Machine-learning estimates, not calculations

Within estimated r2SCAN+rVV10, cubic YB12(100) on top of cubic LaRu2(110) is found to have a work of interfacial separation of 4.39 J m⁻².
Within estimated r2SCAN+rVV10, R-3m PtCoO2(0001) on I-42d CuInS2(103) (remark: this method failed a lab check: work of separation) is found to have a work of interfacial separation of 3.4 J m⁻².
Within estimated r2SCAN+rVV10, hexagonal TiSe(10-10) on top of cubic YZn(110) is found to have a work of interfacial separation of 1.6 J m⁻².
orthorhombic FeAl6(100) on top of cubic HfO2(110) was studied in estimated r2SCAN+rVV10 (remark: this method failed a lab check: work of separation), where its work of interfacial separation equals 1.96 J m⁻².